{"compound": "SbPO4", "space_group": "#11", "system": "Ga interstitial (Ga_i), Δμ at the growth limit of lowest defect ΔHf", "method": "ML-r2SCAN+rVV10 with HSE06 band edges", "remark": "further charges may be stable", "midgap formation energy [eV]": 2.74}
{"compound": "Cu2HgSiSe4", "space_group": "Pmn21", "system": "Li on Hg's site, in the growth that favours it most", "method": "ML-r2SCAN with HSE06 band edges", "remark": "further charges may be stable", "midgap formation energy [eV]": 0.10}
{"compound": "ABW-type RbAlSiO4", "system": "Sr at the Rb position (Sr_Rb), Δμ at the growth limit of lowest defect ΔHf", "method": "ML-r2SCAN with HSE06 band edges", "remark": "further charges may be stable", "midgap formation energy [eV]": -0.50}
{"compound": "Cd4SeS3", "space_group": "#31", "system": "Cu interstitial (Cu_i)", "method": "an ML model of the study of a defect (r2SCAN, against HSE06's band edges)", "remark": "further charges may be stable", "mid-gap defect formation energy in the most favourable chemical-potential limit [eV]": 0.65}
{"compound": "K3AuSi4", "space_group": "#59", "system": "vacancy on the Si sublattice (V_Si), Δμ at the growth limit of lowest defect ΔHf", "method": "ML-r2SCAN with HSE06 band edges", "remark": "further charges may be stable", "midgap formation energy [eV]": 1.20}
{"compound": "Mg2C", "space_group": "#225", "system": "Ce at the Mg position (Ce_Mg), Δμ at the growth limit of lowest defect ΔHf", "method": "ML-r2SCAN with HSE06 band edges", "remark": "further charges may be stable", "midgap formation energy [eV]": 1.69}
{"compound": "SnBr2", "space_group": "#62", "system": "H interstitial (H_i)", "method": "an ML model of the study of a defect (r2SCAN+rVV10, against HSE06's band edges)", "remark": "further charges may be stable", "mid-gap defect formation energy in the most favourable chemical-potential limit [eV]": 1.68}
{"compound": "RuP2", "space_group": "#58", "system": "C at the P position (C_P), Δμ at the growth limit of lowest defect ΔHf", "method": "ML-r2SCAN with HSE06 band edges", "remark": "further charges may be stable", "midgap formation energy [eV]": 3.05}
{"compound": "AlNbO4", "space_group": "#82", "system": "N at the O position (N_O), Δμ at the growth limit of lowest defect ΔHf", "method": "ML-r2SCAN with HSE06 band edges", "remark": "further charges may be stable", "midgap formation energy [eV]": 3.75}
{"compound": "Li2CaTe2", "space_group": "P-3m1", "system": "interstitial Li, in the growth that favours it most", "method": "ML-r2SCAN+rVV10 with HSE06 band edges", "remark": "further charges may be stable", "midgap formation energy [eV]": 0.00}
{"compound": "orthorhombic Bi2SiO5", "space_group": "#36", "system": "Bi-on-Si antisite defect (Bi_Si), Δμ at the growth limit of lowest defect ΔHf", "method": "ML-r2SCAN with HSE06 band edges", "remark": "further charges may be stable", "midgap formation energy [eV]": 1.23}
{"compound": "Ru2Si3", "space_group": "#60", "system": "As at the Si position (As_Si), Δμ at the growth limit of lowest defect ΔHf", "method": "ML-r2SCAN with HSE06 band edges", "remark": "further charges may be stable", "midgap formation energy [eV]": 0.50}
{"compound": "Zn2Al2Se5", "space_group": "P21", "system": "S on Se's site", "method": "an ML model of the study of a defect (r2SCAN, against HSE06's band edges, with one trapped carrier's self-interaction removed)", "remark": "further charges may be stable", "mid-gap defect formation energy in the most favourable chemical-potential limit [eV]": 0.10}
{"compound": "Li7PS2", "space_group": "#148", "system": "N at the S position (N_S), Δμ at the growth limit of lowest defect ΔHf", "method": "ML-r2SCAN with HSE06 band edges", "remark": "further charges may be stable", "midgap formation energy [eV]": 1.38}
{"compound": "CsCuAl2Se4", "space_group": "#46", "system": "vacancy on the Al sublattice (V_Al), Δμ at the growth limit of lowest defect ΔHf", "method": "ML-r2SCAN+rVV10 with HSE06 band edges", "remark": "further charges may be stable", "midgap formation energy [eV]": 1.05}
{"compound": "Sr2GeO3F2", "space_group": "#129", "system": "vacancy on the Ge sublattice (V_Ge), Δμ at the growth limit of lowest defect ΔHf", "method": "ML-r2SCAN with HSE06 band edges", "remark": "further charges may be stable", "midgap formation energy [eV]": 4.04}